Machine-learning estimates, not calculations

* bcc K(110) on an α2-Ti₃Al(202̄1) substrate: ML-r²SCAN+rVV10 work of separation 0.91 J/m²
* hexagonal WC(112̄0) on a cubic YB₆(111) substrate: ML-r²SCAN+rVV10 work of separation 3.54 J/m²
* P63/mmc Ti2AlN(10-10) on Fm-3m TaC(100): ML-r²SCAN+rVV10 work of separation 1.65 J/m²
* A15 Nb₃Te(111) on a monoclinic Hf₂Te(100) substrate: ML-r²SCAN+rVV10 work of separation 2.33 J/m²
* fcc Pd(110) on a tetragonal BaO₂(001) substrate: ML-r²SCAN+rVV10 (remark: this method failed a lab check: work of separation) work of separation 1.05 J/m²
* tetragonal NbO₂(100) on a cubic PbSe(110) substrate: ML-r²SCAN+rVV10 work of separation 0.48 J/m²
* emplectite BiCuS₂(001) on a rhombohedral RbLuS₂(101̄4) substrate: ML-r²SCAN+rVV10 work of separation 0.45 J/m²
* hexagonal PtSb(101̄0) on a tetragonal MoSi₂(001) substrate: ML-r²SCAN+rVV10 work of separation 1.98 J/m²
* Pbam Y4C5(010) on P63/mmc Ho(0001): ML-r²SCAN+rVV10 work of separation 2.89 J/m²
* Cmcm NiB(110) on Fd-3m ScNi2(111): ML-r²SCAN+rVV10 work of separation 3.89 J/m²
* rhombohedral CaCN₂(011̄2) on a cubic CsAu(110) substrate: ML-r²SCAN+rVV10 work of separation 0.39 J/m²
* ZrSi2-type HfGe₂(010) on a tetragonal BaSe₃(100) substrate: ML-r²SCAN+rVV10 (remark: this method failed a lab check: work of separation) work of separation 1.98 J/m²
* hexagonal PtSb(101̄1) on an orthorhombic Zr₃AlN(001) substrate: ML-r²SCAN+rVV10 work of separation 3.64 J/m²
* fcc Pd(100) on a tetragonal Sr₄As₂O(001) substrate: ML-r²SCAN+rVV10 (remark: this method failed a lab check: work of separation) work of separation 1.86 J/m²
* P42/nmc HfO2(101) on P63/mmc Li3P(0001): ML-r²SCAN+rVV10 work of separation 0.86 J/m²
* hexagonal Ru(0001) on a CsCl-type NdCd(100) substrate: ML-r²SCAN+rVV10 work of separation 3.89 J/m²
* hexagonal AuSn(0001) on a cubic GaP(111)B substrate: ML-r²SCAN+rVV10 (remark: this method failed a lab check: work of separation) work of separation 2.05 J/m²
* cubic LaS(100) on an α-Al(100) substrate: ML-r²SCAN+rVV10 work of separation 1.28 J/m²
* cubic Yb(111) on a hexagonal Mg(101̄1) substrate: ML-r²SCAN+rVV10 work of separation 1.45 J/m²
* Im-3m Cs(110) on Pm-3m AuZn(100): ML-r²SCAN+rVV10 work of separation 1.01 J/m²
* cubic AuZn(110) on a hexagonal Cr₂AlC(101̄0) substrate: ML-r²SCAN+rVV10 work of separation 1.88 J/m²
* tetragonal Cu₂ZnSnSe₄(100) on a tetragonal ThOSe(001) substrate: ML-r²SCAN+rVV10 work of separation 0.43 J/m²
* cubic ZrO₂(110) on an orthorhombic MoO₃(100) substrate: ML-r²SCAN+rVV10 work of separation 0.66 J/m²
* delafossite CuCrO₂(11̄02) on a cubic AlSb(110) substrate: ML-r²SCAN+rVV10 work of separation 1.18 J/m²